Estimated by a model fitted to DFT

* cubic KBr (110) grown on cubic BaSe (100): ML-r²SCAN+rVV10 interfacial work of separation 0.37 J m⁻²
* R-3 Mo3Te4(10-11) on Pnma Sr2Sn(100): ML-r²SCAN+rVV10 (remark: this method failed a lab check: work of separation) interfacial work of separation 1.48 J m⁻²
* rhombohedral Ti<sub>2</sub>O<sub>3</sub> (0001) grown on delafossite PtCoO<sub>2</sub> (0001): ML-r²SCAN+rVV10 interfacial work of separation 5.16 J m⁻²
* PbFCl-type CaHBr (001) grown on β-Lu<sub>2</sub>Si<sub>2</sub>O<sub>7</sub> (110): ML-r²SCAN+rVV10 interfacial work of separation 0.34 J m⁻²
* orthorhombic PtGeSe (010) grown on rock-salt MgO (100): ML-r²SCAN+rVV10 interfacial work of separation 0.45 J m⁻²
* Cu (111)/ZrSi (210) interface: ML-r²SCAN+rVV10 (remark: this method has passed no lab check, and failed one on pairs that react) interfacial work of separation 2.85 J m⁻²
* R32 Ni3Se2(10-11) on Pm-3m LuPd(100): ML-r²SCAN+rVV10 interfacial work of separation 2.88 J m⁻²
* L10 MnPt (001) grown on orthorhombic Fe<sub>3</sub>Al<sub>2</sub>Si<sub>4</sub> (021): ML-r²SCAN+rVV10 interfacial work of separation 3.74 J m⁻²
* Zn (0001)/IrSi (011) interface: ML-r²SCAN+rVV10 (remark: this method has passed no lab check, and failed one on pairs that react) interfacial work of separation 1.99 J m⁻²
* hexagonal Dy (10-10) grown on L21 Co<sub>2</sub>FeAl (100): ML-r²SCAN+rVV10 interfacial work of separation 3.61 J m⁻²
* Fd-3m MgCu2(110) on I4/mmm Ca2ZnN2(001): ML-r²SCAN+rVV10 (remark: this method failed a lab check: work of separation) interfacial work of separation 1.99 J m⁻²
* tetragonal WSi<sub>2</sub> (110) grown on orthorhombic YCuS<sub>2</sub> (001): ML-r²SCAN+rVV10 (remark: this method failed a lab check: work of separation) interfacial work of separation 0.84 J m⁻²
* Cmcm HfSi2(010) on Pnma LaAsTe(001): ML-r²SCAN+rVV10 (remark: this method failed a lab check: work of separation) interfacial work of separation 1.57 J m⁻²
* hexagonal AlN (10-10) grown on trigonal CaSb<sub>2</sub>O<sub>6</sub> (11-20): ML-r²SCAN+rVV10 interfacial work of separation 3.06 J m⁻²
* cubic C (111) grown on cubic SrS (100): ML-r²SCAN+rVV10 interfacial work of separation 0.97 J m⁻²
* CsCl-type LiTl (110) grown on CaFe2O4-type SrIn<sub>2</sub>O<sub>4</sub> (001): ML-r²SCAN+rVV10 (remark: this method failed a lab check: work of separation) interfacial work of separation 1.32 J m⁻²
* zinc tungstate (010) [P2/c] on top of barium nickelate (11-20) [P6$_{3}$/mmc]: ML-r²SCAN+rVV10 interfacial work of separation 1.12 J m⁻²
* tetragonal Ir<sub>3</sub>Si (001) grown on tetragonal Zr<sub>3</sub>GeO<sub>8</sub> (001): ML-r²SCAN+rVV10 (remark: this method failed a lab check: work of separation) interfacial work of separation 1.8 J m⁻²
* tetragonal PdSe (001) grown on cubic PbTiO<sub>3</sub> (110): ML-r²SCAN+rVV10 interfacial work of separation 0.72 J m⁻²
* tetragonal TiAlN<sub>2</sub> (001) [rock salt (100)] grown on orthorhombic Ti<sub>6</sub>Ge<sub>5</sub> (110): ML-r²SCAN+rVV10 interfacial work of separation 2.3 J m⁻²
* hexagonal WC (10-10) grown on tetragonal Pb<sub>2</sub>ZrTiO<sub>6</sub> (110) [perovskite (100)]: ML-r²SCAN+rVV10 (remark: this method failed a lab check: work of separation) interfacial work of separation 1.4 J m⁻²
* orthorhombic Co<sub>2</sub>Si (101) grown on trigonal BaMg<sub>2</sub>Sb<sub>2</sub> (0001): ML-r²SCAN+rVV10 (remark: this method failed a lab check: work of separation) interfacial work of separation 1.99 J m⁻²
* tetragonal CuAlSe<sub>2</sub> (110) grown on tetragonal Ga<sub>2</sub>AsP (112) [zincblende (110)]: ML-r²SCAN+rVV10 interfacial work of separation 1.48 J m⁻²
* cubic YPo (100) grown on cubic Pd<sub>13</sub>Te<sub>3</sub> (100): ML-r²SCAN+rVV10 interfacial work of separation 2.52 J m⁻²